Machine-learning estimates, not calculations

| compound | theory | remark | ideal work of separation [J/m^2] |
|---|---|---|---|
| film of monoclinic Pt5Se4(001) on cubic YbHg(110) | surrogate r2SCAN+rVV10 | - | 2.4 |
| I4/mcm Ta2Ni(110) on R-3c Zr3O(0001) | surrogate r2SCAN+rVV10 | - | 4.6 |
| film of orthorhombic CsCuO(100) on orthorhombic LaYO3(001) | surrogate r2SCAN+rVV10 | - | 0.8 |
| Cmce LaOS(201) on P21212 As2SO6(001) | surrogate r2SCAN+rVV10 | - | 0.5 |
| film of orthorhombic ScSi(001) on L12 ThRh3(100) | surrogate r2SCAN+rVV10 | - | 4.9 |
| film of tetragonal FePt(101) on cubic AlP(100) | surrogate r2SCAN+rVV10 | this method failed a lab check: work of separation | 2.1 |
| film of cubic Cu3NbSe4(100) on cubic NaBr(100) | surrogate r2SCAN+rVV10 | - | 0.5 |
| Fm-3m SrS(100) on R-3m KSmS2(0001) | surrogate r2SCAN+rVV10 | - | 0.2 |
| film of orthorhombic Ni2Si(100) on cubic NbC(100) | surrogate r2SCAN+rVV10 | - | 3.4 |
| Cmcm ZrGe2(001) on P-4m2 InGaSb2(100) [zincblende (110)] | surrogate r2SCAN+rVV10 | this method failed a lab check: work of separation | 0.9 |
| film of rhombohedral NdAlO3(01-12) on orthorhombic Bi2SiO5(100) | surrogate r2SCAN+rVV10 | - | 2.1 |
| film of α-Ta(111) on α-V3S(110) | surrogate r2SCAN+rVV10 | - | 4.1 |
| film of cubic V3Sb(111) on cubic Fe(111) | surrogate r2SCAN+rVV10 | - | 5.4 |
| film of tetragonal NbRu(111) on orthorhombic Nb2C(100) | surrogate r2SCAN+rVV10 | - | 4.8 |